Estimates for ideal, clean interfaces

P63/mmc Be(0001) on Pm-3m BaSnO3(100) was studied in estimated r2SCAN+rVV10 (remark: this method failed a lab check: work of separation), where its W_sep equals 2 J m-2.

Within estimated r2SCAN+rVV10, the body-centered cubic Na(100)/hexagonal Sr(10-11) interface is found to have a W_sep of 0.6 J m-2.

Cmmm Ta5B6(010) on P-4m2 CdZnTe2(100) [zincblende (110)] was studied in estimated r2SCAN+rVV10 (remark: this method failed a lab check: work of separation), where its W_sep equals 1.2 J m-2.

Within estimated r2SCAN+rVV10, the hexagonal Ti(0001)/antifluorite Na2O(111) interface (remark: this method failed a lab check: work of separation) is found to have a W_sep of 1.1 J m-2.